Surrogate-model predictions

Task: estimate the ML-r2SCAN+rVV10 result for Y2BiO2 (001) deposited on PtGe (001).
Answer: W_sep 2.8 J/m2

Task: estimate the ML-r2SCAN+rVV10 result for Ni (111) deposited on Zr3AlN (001).
Answer: W_sep 4 J/m2

Q: What does ML-r2SCAN+rVV10 give for P21/c Co2Al9(101) on P63/mmc Mg(10-10)?
A: The W_sep is 2.1 J/m2.

Task: estimate the ML-r2SCAN+rVV10 result for I-42m Cu2ZnGeSe4(101) on Fm-3m NaCl(100).
Answer: W_sep 0.2 J/m2

Task: estimate the ML-r2SCAN+rVV10 result for Fm-3m CaF2(111) on Fm-3m NaH(100).
Answer: W_sep 0.4 J/m2

Task: estimate the ML-r2SCAN+rVV10 result for I4/mcm Fe2B(101) on P-3m1 ZrS2(0001) (remark: this method failed a lab check: work of separation).
Answer: W_sep 1.2 J/m2

Task: estimate the ML-r2SCAN+rVV10 result for InS (100) deposited on Si (100).
Answer: W_sep 1.6 J/m2

Q: What does ML-r2SCAN+rVV10 give for Ar (100) deposited on FeS2 (100)?
A: The W_sep is 0.2 J/m2.

Q: What does ML-r2SCAN+rVV10 give for BaNbO3 (111) deposited on CaSe (100) (remark: this method failed a lab check: work of separation)?
A: The W_sep is 0.9 J/m2.

Q: What does ML-r2SCAN+rVV10 give for Ta(110) on Y2SiO5(001) (X2 oxyorthosilicate structure) (remark: this method failed a lab check: a work of adhesion's change between two substrates)?
A: The W_sep is 1.4 J/m2.

Task: estimate the ML-r2SCAN+rVV10 result for I4/mmm XeF2(101) on Fm-3m CaS(100).
Answer: W_sep 0.6 J/m2

Task: estimate the ML-r2SCAN+rVV10 result for YGe3 (010) deposited on Ru5Si3 (100).
Answer: W_sep 3.8 J/m2

Task: estimate the ML-r2SCAN+rVV10 result for Al3Sc (111) bonded to KBr (110) (remark: this method failed a lab check: a work of adhesion's change between two substrates).
Answer: W_sep 0.4 J/m2

Q: What does ML-r2SCAN+rVV10 give for Pd (111) deposited on SrSn (001)?
A: The W_sep is 2.6 J/m2.

Q: What does ML-r2SCAN+rVV10 give for Pm-3m FeRh(100) on Pmc21 ScAlN2(100) [wurtzite (11-20)] (remark: this method failed a lab check: work of separation)?
A: The W_sep is 2.6 J/m2.

Task: estimate the ML-r2SCAN+rVV10 result for Mo (100) deposited on Ta (100).
Answer: W_sep 5.4 J/m2

Q: What does ML-r2SCAN+rVV10 give for Au (100) deposited on Al4CO4 (010) (remark: this method failed a lab check: work of separation)?
A: The W_sep is 1.1 J/m2.

Task: estimate the ML-r2SCAN+rVV10 result for Ni (001) bonded to tetragonal zirconia-type ZrO2 (001) (remark: this method failed a lab check: a work of adhesion's change between two substrates).
Answer: W_sep 1.7 J/m2

Task: estimate the ML-r2SCAN+rVV10 result for CuAl (001) deposited on Re (10-10).
Answer: W_sep 4.2 J/m2

Q: What does ML-r2SCAN+rVV10 give for R-3m KErTe2(0001) on P63/mmc WSe2(0001)?
A: The W_sep is 0.2 J/m2.

Q: What does ML-r2SCAN+rVV10 give for I4/m Nb4N5(100) on Cmm2 V2MoO8(010) (remark: this method failed a lab check: work of separation)?
A: The W_sep is 2.7 J/m2.

Task: estimate the ML-r2SCAN+rVV10 result for Rh (111) bonded to W2C (101) (remark: this method has passed no lab check, and failed one on pairs that react).
Answer: W_sep 4.9 J/m2

Task: estimate the ML-r2SCAN+rVV10 result for Fm-3m Au(100) on P63/mmc CuScO2(11-22) (remark: this method failed a lab check: work of separation).
Answer: W_sep 1.4 J/m2

Task: estimate the ML-r2SCAN+rVV10 result for YCu5 (11-21) deposited on BaAgSb (11-20) (remark: this method failed a lab check: work of separation).
Answer: W_sep 1.7 J/m2

Task: estimate the ML-r2SCAN+rVV10 result for P63/mmc Cd(0001) on Pnma Pt3Ge2(100).
Answer: W_sep 2.3 J/m2

Q: What does ML-r2SCAN+rVV10 give for SnO2 (110) deposited on CaF2 (110)?
A: The W_sep is 1.1 J/m2.

Q: What does ML-r2SCAN+rVV10 give for CuAu(101) on B-ended AlB2(0001) (aluminium diboride structure) (remark: this method has passed no lab check, and failed one on pairs that react)?
A: The W_sep is 2.4 J/m2.

Task: estimate the ML-r2SCAN+rVV10 result for Tb2O2Te (101) deposited on CaUO4 (01-12).
Answer: W_sep 1.2 J/m2

Task: estimate the ML-r2SCAN+rVV10 result for AlInAs2 (112) [zincblende (110)] deposited on Mg2Sn (110).
Answer: W_sep 0.9 J/m2

Task: estimate the ML-r2SCAN+rVV10 result for Fm-3m Co2MnSn(111) on Pm-3m RuAl(110).
Answer: W_sep 4.2 J/m2

Task: estimate the ML-r2SCAN+rVV10 result for ThOS (001) deposited on MgO2H2 (0001).
Answer: W_sep 0.3 J/m2

Q: What does ML-r2SCAN+rVV10 give for ZrN (100) deposited on NiS (10-11)?
A: The W_sep is 2.1 J/m2.